Estimated by a model fitted to DFT

At the surrogate r2SCAN+rVV10 level, rocksaline MgMoN2 (0001)/cubic CsPbF3 (100) shows a work of separation of 1.82 J/m². According to surrogate r2SCAN+rVV10, cubic ZnS (110)/orthorhombic MgSiN2 (010) has a work of separation of 0.99 J/m². According to surrogate r2SCAN+rVV10, cubic Mo3Ga (110)/orthorhombic GeAsSe (001) (remark: this method failed a lab check: work of separation) has a work of separation of 2.59 J/m². According to surrogate r2SCAN+rVV10, cubic Ba2MgWO6 (111)/cubic Ge (110) has a work of separation of 0.92 J/m². At the surrogate r2SCAN+rVV10 level, monoclinic TaSe3 (10-2)/hexagonal TiSe (10-10) shows a work of separation of 0.9 J/m². At the surrogate r2SCAN+rVV10 level, orthorhombic PdGe (101)/tetragonal Sr4As2O (001) (remark: this method failed a lab check: work of separation) shows a work of separation of 1.23 J/m². According to surrogate r2SCAN+rVV10, delafossite PtCoO2 (11-20)/cubic FeCo (110) has a work of separation of 3.01 J/m². At the surrogate r2SCAN+rVV10 level, Pm-3m LaPb3(111) on P63/mmc Sm(0001) shows a work of separation of 1.87 J/m². At the surrogate r2SCAN+rVV10 level, Fm-3m NdS(100) on F-43m CdTe(100) (remark: this method failed a lab check: work of separation) shows a work of separation of 0.73 J/m². According to surrogate r2SCAN+rVV10, tetragonal MoSi2 (110)/hexagonal Ta5N6 (0001) has a work of separation of 2.76 J/m². According to surrogate r2SCAN+rVV10, hexagonal NbN (10-11)/hexagonal WSe2 (0001) (remark: this method failed a lab check: work of separation) has a work of separation of 1.45 J/m². According to surrogate r2SCAN+rVV10, Pnma ZrPtGe(101) on C2/c BiVO4(11-1) (remark: this method failed a lab check: work of separation) has a work of separation of 1.62 J/m². According to surrogate r2SCAN+rVV10, the La (001)/SrF2 (110) interface (remark: this method failed a lab check: a work of adhesion's change between two substrates) has a work of separation of 0.72 J/m². According to surrogate r2SCAN+rVV10, Cmcm TiSi2(010) on Pm-3m ZrRh3(100) has a work of separation of 5.36 J/m². According to surrogate r2SCAN+rVV10, rhombohedral Bi (0001)/rhombohedral NiTiO3 (0001) (remark: this method failed a lab check: work of separation) has a work of separation of 0.75 J/m². At the surrogate r2SCAN+rVV10 level, Zr(0001) on V-ended SrVO3(001) (cubic perovskite structure) (remark: this method has passed no lab check, and failed one on pairs that react) shows a work of separation of 3.63 J/m².